A fitted model's guesses

With ML-r2SCAN, we obtain for a Mo3Si contact to BP (001) an energy per unit interface area of 1.8 J/m^2. Calculations on a Nb3In contact to InAlAs2 (001) with ML-r2SCAN yield an energy per unit interface area of 0.4 J/m^2. Calculations on a CoSi2 contact to CdTe (110) with ML-r2SCAN yield an energy per unit interface area of 1.6 J/m^2. With ML-r2SCAN, we obtain for a Co2Si contact to AlGaN2 (0001) an energy per unit interface area of 2.2 J/m^2. With ML-r2SCAN, we obtain for a SrSi contact to c-BN (001) an energy per unit interface area of 3.6 J/m^2. With ML-r2SCAN, we obtain for a TiB contact to Ga2AsSb (110) an energy per unit interface area of 1.3 J/m^2. With ML-r2SCAN, we obtain for a TiZn3 contact to c-BN (110) an energy per unit interface area of 3.0 J/m^2. Calculations on Mo5Si3 on ZnO(000-1) with ML-r2SCAN yield an energy per unit interface area of 0.7 J/m^2. With ML-r2SCAN, we obtain for a TaMoN contact to CdTe (001) an energy per unit interface area of 0.4 J/m^2. Calculations on an Yb3Si5 contact to InAlP2 (001) with ML-r2SCAN yield an energy per unit interface area of -0.1 J/m^2. With ML-r2SCAN, we obtain for Rh2Si on β-Ga2O3(001) an energy per unit interface area of 1.5 J/m^2. With ML-r2SCAN, we obtain for a NbB contact to GaSb (001) an energy per unit interface area of 1.6 J/m^2. Calculations on an YZn contact to AlP (001) with ML-r2SCAN yield an energy per unit interface area of -0.7 J/m^2. Calculations on Nb3Au on GaN(0001) with ML-r2SCAN yield an energy per unit interface area of 0.8 J/m^2. Calculations on a LaPd5 contact to Si (001), with Se segregated at the interface with ML-r2SCAN yield an energy per unit interface area of -1.0 J/m^2. Calculations on a Mo3Ge contact to SiGe (110) with ML-r2SCAN yield an energy per unit interface area of 1.3 J/m^2. With ML-r2SCAN, we obtain for a HfNi2Si2 contact to GaSb (110) an energy per unit interface area of 1.2 J/m^2. Calculations on an OsO2 contact to ZnO (000-1) with ML-r2SCAN yield an energy per unit interface area of 1.0 J/m^2. With ML-r2SCAN, we obtain for a Mg2La contact to AlGaAs2 (001) an energy per unit interface area of -1.2 J/m^2. With ML-r2SCAN, we obtain for a ZrMo2 contact to CdS (0001) an energy per unit interface area of -0.6 J/m^2. With ML-r2SCAN, we obtain for HfNi2Ga on Si(001), with segregated Ba an energy per unit interface area of 0.3 J/m^2. Calculations on a TiB2 contact to BP (001) with ML-r2SCAN yield an energy per unit interface area of 2.5 J/m^2. With ML-r2SCAN, we obtain for a Sm contact to 4H-SiC (0001) an energy per unit interface area of 0.9 J/m^2. Calculations on HfGe2 on In2AsP(110) with ML-r2SCAN yield an energy per unit interface area of 0.4 J/m^2.